Calculated results with some random noise added

zinc-blende boron arsenide (F-43m, no. 216), Ta_i diffusion, q = 0, unpaired electrons: 1 | approximate r²SCAN | migration barrier (in all three dimensions) 2.73 eV
CdTe (F-43m), N migration by the interstitial mechanism, zinc-blende, charge +1, unpaired electrons: 2 | approximate r²SCAN | migration barrier (in all three dimensions) 1.16 eV